Surrogate-model predictions

When a film of WC(10$\bar{1}$1) (P$\bar{6}$m2) on TaO$_{2}$(100) (P4$_{2}$/mnm) is calculated with ML-r²SCAN+rVV10, the ideal work of separation is 3.05 J m-2.

We ran ML-r²SCAN+rVV10 on a film of LiPd(10$\bar{1}$1) (P$\bar{6}$m2) on BaPdS$_{2}$(110) (Cmcm) (remark: this method failed a lab check: work of separation) and found that its ideal work of separation is 1.17 J m-2.

We ran ML-r²SCAN+rVV10 on a film of AlSb(110) (F$\bar{4}$3m) on ZnSnF$_{6}$(11$\bar{2}$0) (R$\bar{3}$) and found that its ideal work of separation is 1.09 J m-2.

When P21/c Co2Al9(001) on Fm-3m NbC(100) is calculated with ML-r²SCAN+rVV10, the ideal work of separation is 2.37 J m-2.

We ran ML-r²SCAN+rVV10 on a film of NaN$_{3}$(01$\bar{1}$2) (R$\bar{3}$m) on Zn$_{2}$V$_{2}$O$_{7}$(021) (C2/m) and found that its ideal work of separation is 0.29 J m-2.

We ran ML-r²SCAN+rVV10 on P4/mmm NbRu(111) on Fd-3m Si(100) (remark: this method failed a lab check: work of separation) and found that its ideal work of separation is 4.5 J m-2.

We ran ML-r²SCAN+rVV10 on Pm-3m RuAl(110) on Pm-3m ScF3(110) (remark: this method failed a lab check: work of separation) and found that its ideal work of separation is 0.57 J m-2.

We ran ML-r²SCAN+rVV10 on a film of Pd$_{3}$Sn(111) (Pm$\bar{3}$m) on Ti$_{3}$AlC(111) (Pm$\bar{3}$m) and found that its ideal work of separation is 4.21 J m-2.

We ran ML-r²SCAN+rVV10 on a film of La(0001) (P6$_{3}$/mmc) on Ti$_{2}$GaC(0001) (P6$_{3}$/mmc) and found that its ideal work of separation is 2.8 J m-2.

When I4/mcm Co2B(110) on F-43m InP(110) is calculated with ML-r²SCAN+rVV10 (remark: this method failed a lab check: work of separation), the ideal work of separation is 3.05 J m-2.

When a film of MoGe$_{2}$(101) (Pnma) on PbSb$_{2}$O$_{6}$(10$\bar{1}$2) (P$\bar{3}$1m) is calculated with ML-r²SCAN+rVV10 (remark: this method failed a lab check: work of separation), the ideal work of separation is 1.88 J m-2.

When a film of Nb$_{2}$Se(100) (C2/m) on Pd(100) (Fm$\bar{3}$m) is calculated with ML-r²SCAN+rVV10, the ideal work of separation is 3.21 J m-2.

We ran ML-r²SCAN+rVV10 on Cmcm SrSn(111) on F-43m ScPtSb(100) (remark: this method failed a lab check: work of separation) and found that its ideal work of separation is 1.3 J m-2.

When a film of PrMg$_{2}$(100) (Fd$\bar{3}$m) on TiB(001) (Pnma) is calculated with ML-r²SCAN+rVV10, the ideal work of separation is 3.6 J m-2.

When a film of MgPd(110) (Pm$\bar{3}$m) on NiGe(001) (Pnma) is calculated with ML-r²SCAN+rVV10, the ideal work of separation is 2.3 J m-2.

We ran ML-r²SCAN+rVV10 on a film of Co$_{2}$MnAl(100) (Fm$\bar{3}$m) on NaBiO$_{3}$(0001) (R$\bar{3}$) (remark: this method failed a lab check: work of separation) and found that its ideal work of separation is 4.32 J m-2.

When a film of Ba$_{3}$SnO(100) (Pm$\bar{3}$m) on GaP(100) (F$\bar{4}$3m) is calculated with ML-r²SCAN+rVV10 (remark: this method failed a lab check: work of separation), the ideal work of separation is 1.86 J m-2.

We ran ML-r²SCAN+rVV10 on a film of TiGe$_{2}$(010) (Fddd) on Si$_{2}$N$_{2}$O(010) (Cmc2$_{1}$) (remark: this method failed a lab check: work of separation) and found that its ideal work of separation is 1.93 J m-2.

We ran ML-r²SCAN+rVV10 on a film of CoPt(001) (P4/mmm) on GdScO$_{3}$(001) (Pnma) (remark: this method failed a lab check: work of separation) and found that its ideal work of separation is 2.42 J m-2.

We ran ML-r²SCAN+rVV10 on Pm-3m TmIn3(100) on P63/mmc TaS2(0001) and found that its ideal work of separation is 1.69 J m-2.

When a film of Cr$_{5}$B$_{3}$(112) (I4/mcm) on SrSn(001) (Cmcm) is calculated with ML-r²SCAN+rVV10, the ideal work of separation is 2.21 J m-2.

When a film of DyH$_{2}$(110) (Fm$\bar{3}$m) on Cs(100) (Im$\bar{3}$m) is calculated with ML-r²SCAN+rVV10, the ideal work of separation is 0.44 J m-2.

When a film of TiSe(10$\bar{1}$0) (P6$_{3}$/mmc) on AuZn(100) (Pm$\bar{3}$m) is calculated with ML-r²SCAN+rVV10, the ideal work of separation is 1.3 J m-2.

We ran ML-r²SCAN+rVV10 on Ibam Ti6Ge5(110) on P6/mmm NbAu2(10-10) and found that its ideal work of separation is 3.86 J m-2.

We ran ML-r²SCAN+rVV10 on a film of Nb(110) (Im$\bar{3}$m) on Zr$_{3}$AlN(021) (Cmcm) and found that its ideal work of separation is 4.03 J m-2.

When a film of VTc(100) (Pm$\bar{3}$m) on TaAs$_{2}$(20$\bar{1}$) (C2/m) is calculated with ML-r²SCAN+rVV10, the ideal work of separation is 3.61 J m-2.

We ran ML-r²SCAN+rVV10 on a film of FePt(101) (P4/mmm) on TiH$_{2}$(112) (I4/mmm) and found that its ideal work of separation is 2.82 J m-2.

We ran ML-r²SCAN+rVV10 on a film of Hf$_{3}$Ge(110) (P4$_{2}$/n) on AlN(11$\bar{2}$0) (P6$_{3}$mc) (remark: this method failed a lab check: work of separation) and found that its ideal work of separation is 3.4 J m-2.

We ran ML-r²SCAN+rVV10 on the LaInO$_{3}$(001)–TiN(001) interface (remark: this method failed a lab check: a work of adhesion's change between two substrates) and found that its ideal work of separation is 1.93 J m-2.

When a film of In(110) (I4/mmm) on BiPO$_{4}$(10$\bar{1}$0) (P3$_{1}$21) is calculated with ML-r²SCAN+rVV10 (remark: this method failed a lab check: work of separation), the ideal work of separation is 0.57 J m-2.

When Fm-3m CoSi2(111) on Pnma Sr2Sn(001) is calculated with ML-r²SCAN+rVV10 (remark: this method failed a lab check: work of separation), the ideal work of separation is 1.63 J m-2.

When P-6m2 NbN(10-11) on P63/mcm Zr5Ge3(10-10) is calculated with ML-r²SCAN+rVV10, the ideal work of separation is 3.48 J m-2.